Machine-learning estimates, not calculations

We ran surrogate r2SCAN+rVV10 on a RbLuO2(0001) [R-3m]/AgAlSe2(110) [I-42d] junction and found that its work of separation is 0.27 J/m².
We ran surrogate r2SCAN+rVV10 on a NbN(10-10) [P-6m2]/PbF4(001) [I4/mmm] junction (remark: this method failed a lab check: work of separation) and found that its work of separation is 2.27 J/m².
When a La(001)/fluorite-type NiSi2(111) stack is calculated with surrogate r2SCAN+rVV10 (remark: this method has passed no lab check, and failed one on pairs that react), the work of separation is 2.95 J/m².
We ran surrogate r2SCAN+rVV10 on a BiVO4(010) [C2/c]/Sr3SiO(010) [Pnma] junction and found that its work of separation is 1.6 J/m².